* BaZr0.75Hf0.25O3/Sr0.5Pb0.5HfO3 on KNbO3(001): an ML model of a dielectric-dependent hybrid with spin–orbit coupling (remark: this method failed a lab check) valence band lineup (BaZr0.75Hf0.25O3 measured from Sr0.5Pb0.5HfO3) -1.11 eV
* amorphous 62.1ZnO–18.6Ga2O3–15.9In2O3–3.4Al2O3 (mol%): ML-r2SCAN+rVV10 (remark: a learned potential made the glass) volumetric mass density 5.68 g cm⁻³
* SrBeSn3O8 (C2/m, no. 12): ML-r2SCANh (remark: without LO-TO splitting) top zone-centre optical mode 796 1/cm
* yttrium scandate/strontium titanate on Ca0.5Pb0.5HfO3(001): an ML model of a dielectric-dependent hybrid with spin–orbit coupling (remark: this method failed a lab check) valence band lineup (YScO3 measured from SrTiO3) -0.34 eV
* beryllium telluride (001)–Lu3Si5 interface: ML-r2SCAN with HSE06 band edges (remark: this method failed a lab check) Schottky barrier to the conduction band 1.60 eV
* potassium cuprate(III) (Pmmn, no. 59): ML-r2SCAN+U+rVV10 shear modulus 23.9 GPa
* film of ruthenium dioxide (110) [P42/mnm] on AuSn4(010) [Ccce]: ML-r2SCAN+rVV10 (remark: this method failed a lab check) interface separation energy 1.55 J m⁻²
* InGaP2(110)–nickel monoboride interface: ML-r2SCAN with HSE06 band edges (remark: this method failed a lab check) Schottky barrier to the conduction band 0.80 eV
* PtTe contact to 1L-PtSe2: ML-r2SCAN+rVV10 Wad (unrelaxed) 0.35 J m⁻²
* ZrIr5P (112) surface (P4/mmm, no. 123): ML-DFT-r2SCAN work function 4.98 eV
* Li4TiS4 (I-42m, no. 121), migration of the Li interstitial, ion charge: 2, path: the easiest: ML-HSE06 on a learned potential's paths Em 0.35 eV
* PdPt on amorphous SiO2: ML-DFT-r2SCAN (remark: a learned potential made the glass) W_sep (unrelaxed) 0.39 J m⁻²
* β-Al0.75Ga1.25O3/β-Al1.25Ga0.75O3 on β-Ga2O3(001): an ML model of a dielectric-dependent hybrid with spin–orbit coupling (remark: this method failed a lab check) valence band lineup (β-Al0.75Ga1.25O3 measured from β-Al1.25Ga0.75O3) 0.14 eV
* Cu2HgSiS3Se (Cm, no. 8): ML-r2SCAN+rVV10 (remark: without LO-TO splitting) top zone-centre optical mode 499 1/cm
* Ca2Be8CoH3C8N10 (P-31m): ML-DFT-r2SCAN hole mass 1.68 mₑ
* Ga2GeTe (C2/c, no. 15): ML-r2SCAN and r2SCAN+rVV10 ε(0) 17.8